Crystal & Theory & Remark & Formation energy [eV/atom] \\
\hline
a-YBiO$_x$ (Y:Bi = 92:8) & ML-r²SCAN+rVV10 & a learned potential made the glass & -3.62 \\
a-P$_{0.75}$Al$_{0.25}$O$_{2.25}$ & ML-r²SCAN+rVV10 & a learned potential made the glass & -2.54 \\
amorphous Zr97La3 oxide & ML-r²SCAN+rVV10 & a learned potential made the glass & -3.67 \\
a-Te$_{0.81}$Bi$_{0.19}$O$_x$ & ML-r²SCAN+rVV10 & a learned potential made the glass & -1.15 \\
amorphous B56Hf24La20 oxide & ML-r²SCAN+rVV10 & a learned potential made the glass & -3.16 \\
amorphous silicon boron lanthanum oxynitride (Si$_{0.61}$B$_{0.21}$La$_{0.18}$O$_{1.225}$N$_{0.387}$) & ML-r²SCAN+rVV10 & a learned potential made the glass & -2.55 \\
amorphous Y45Si38B14La3 oxynitride with 18% N & ML-r²SCAN+rVV10 & a learned potential made the glass & -3.02 \\
Co$_{0.46}$Hf$_{0.25}$Nb$_{0.17}$Fe$_{0.12}$ metallic glass & ML-r2SCAN meta-GGA & a learned potential made the glass & -0.03 \\
Co$_{0.64}$Ga$_{0.14}$La$_{0.11}$C$_{0.11}$ metallic glass & ML-r2SCAN meta-GGA & a learned potential made the glass & 0.03 \\
Ti$_{0.82}$B$_{0.18}$ metallic glass & ML-r2SCAN meta-GGA & a learned potential made the glass & -0.11 \\
a-Ti$_{0.53}$B$_{0.42}$Mn$_{0.05}$ & ML-r2SCAN meta-GGA & a learned potential made the glass & -0.41 \\
amorphous Sn44Si25Ga25Hf6 oxide & ML-r²SCAN+rVV10 & a learned potential made the glass & -2.19 \\
amorphous As76C15N9 at 2.215 g/cm³ & ML-r²SCAN+rVV10 & a learned potential made the glass & 0.22 \\
amorphous Hf84Sc13Zr3 oxide & ML-r²SCAN+rVV10 & a learned potential made the glass & -3.75 \\
amorphous Co68B27Zr5 & ML-r2SCAN meta-GGA & a learned potential made the glass & -0.06 \\
amorphous Fe76B9Ta6Si9 & ML-r2SCAN meta-GGA & a learned potential made the glass & 0.01 \\
amorphous Si94Ga6 oxynitride with 26% N & ML-r²SCAN+rVV10 & a learned potential made the glass & -2.33 \\
a-Se$_{0.78}$Te$_{0.18}$Si$_{0.04}$ & ML-r²SCAN+rVV10 & a learned potential made the glass & 0.05 \\
amorphous N54B35Sr11 oxide & ML-r²SCAN+rVV10 & a learned potential made the glass & -1.81 \\
amorphous In35Zn25Al22Sn18 oxide & ML-r²SCAN+rVV10 & a learned potential made the glass & -2.04 \\
a-La$_{0.52}$Ti$_{0.39}$Zr$_{0.09}$O$_{1.74}$ & ML-r²SCAN+rVV10 & a learned potential made the glass & -3.64 \\
a-Si$_{0.58}$Ti$_{0.17}$B$_{0.13}$P$_{0.12}$O$_2$ & ML-r²SCAN+rVV10 & a learned potential made the glass & -2.88 \\
amorphous Si74Zr13Al13 oxynitride with 52% N & ML-r²SCAN+rVV10 & a learned potential made the glass & -2.01 \\
amorphous silicon strontium zirconium oxynitride (Si$_{0.8}$Sr$_{0.1}$Zr$_{0.1}$O$_{1.734}$N$_{0.111}$) & ML-r²SCAN+rVV10 & a learned potential made the glass & -2.94 \\